Formula & Space group & System & Functional & Remark & Result \\
\hline
Rb2Co2·8H2O & C2/c, #15 & (42-1) face & ML-r²SCAN+rVV10 & - & surface energy γ 0.28 J/m^2 \\
Im-3m Nb(110) on Pnma HfSi(110) & - & - & ML-r²SCAN+rVV10 & this method failed a lab check & W_sep 3.67 J/m^2 \\
a-Si0.58B0.27K0.15O1.64 & - & - & ML-r²SCAN & a learned potential made the glass & static dielectric constant 4.64 \\
KY3F10 & Fm-3m & O on F's site & ML-HSE & further charges may be stable & (0/-) thermodynamic transition level above the valence band edge 3.58 eV \\
Ho2Ta2Ga6B9 & Cm, #8 & - & ML-r²SCAN & 4f levels left out & predicted energy gap 0.00 eV \\
AgMg (110)/scheelite-type LiYF4 (112) interface & - & - & ML-r²SCAN+rVV10 with HSE06 band edges & - & Φ_Bn 3.00 eV \\
AuRe on amorphous ZrO2 with 4.5 O/nm² between them & - & - & ML-r²SCAN & a learned potential made the glass & unrelaxed W_ad 2.35 J/m^2 \\
La3AlO & Cmcm, #63 & - & ML-r²SCAN & - & heat of formation -1.37 eV/atom \\
CeRu3Si2 & P6/mmm, #191 & - & ML-r²SCAN & - & heat of formation -0.73 eV/atom \\
Sc8Ga3Ge2Rh3 & P6_3/mmc, #194 & (10-10) face & ML-r²SCAN+rVV10 & - & surface energy γ 1.62 J/m^2 \\
double perovskite strontium yttrium tantalate & - & La_Sr & ML-r²SCAN with HSE06 band edges & further charges may be stable & (+/0) thermodynamic transition level above the valence band edge 5.04 eV \\
amorphous B61Mg25Al14 oxide & - & - & ML-r²SCAN with HSE06's shift & a learned potential made the glass; this method failed a lab check & predicted Tauc gap 6.87 eV \\
C8H7BaNO5 & P-1 & - & ML-HSE & - & predicted energy gap 4.19 eV \\
a-Si0.6Ge0.4O2 & - & - & ML-r²SCAN+rVV10 & a learned potential made the glass & mass density (ρ) 2.79 g/cm^3 \\
Mo3Ga/GaN (000-1) & - & - & ML-r²SCAN with HSE06 band edges & this method failed a lab check & Φ_Bn 1.02 eV \\
Cr3CoB3 & Cmcm, #63 & - & ML-r²SCAN & - & heat of formation -0.30 eV/atom \\
bilayer SrI2(H2O)2 & - & - & ML-r²SCAN+rVV10 & this method failed a lab check & work of separation W_sep 0.408 J/m^2 \\
amorphous W77Si23 oxide & - & - & ML-r²SCAN & a learned potential made the glass & static dielectric constant 9.0 \\
Mo3Ge2 & C2/m & neutral Ge vacancy, Ge-rich & ML-r²SCAN & - & defect formation enthalpy ΔH_f 1.48 eV \\
Sr2Y2Cu5Co & R3m & - & ML-r²SCAN & - & heat of formation -0.04 eV/atom \\
CaMg4Sn3Au8S16 & P-1 & - & ML-r²SCAN+rVV10 & - & predicted energy gap 1.55 eV \\
rubidium tantalate & C2/m, #12 & Cr_Ta & ML-r²SCAN with HSE06 band edges & further charges may be stable & (0/-) thermodynamic transition level above the valence band edge 2.40 eV \\
interface of SrTiO3 with Ba0.5Sr0.5Sn0.5Ti0.5O3 (substrate: SrHfO3(001)) & - & - & an ML model of a dielectric-dependent hybrid+SOC & this method failed a lab check & valence band offset (SrTiO3 relative to Ba0.5Sr0.5Sn0.5Ti0.5O3) 0.64 eV \\
a-La0.54B0.41Si0.05O1.53 & - & - & ML-r²SCAN+rVV10 & a learned potential made the glass & mass density (ρ) 5.00 g/cm^3 \\